Surrogate-model predictions

Tl(0001) in contact with InTaO$_{4}$(010) (wolframite type)
functional: ML-estimated r2SCAN+rVV10
remark: this method failed a lab check: a work of adhesion's change between two substrates
interfacial cleavage energy: 0.71 J m-2

Ir(001) in contact with Si-terminated La$_{2}$SiO$_{5}$(010) (X1 oxyorthosilicate type)
functional: ML-estimated r2SCAN+rVV10
remark: this method failed a lab check: a work of adhesion's change between two substrates
interfacial cleavage energy: 1.13 J m-2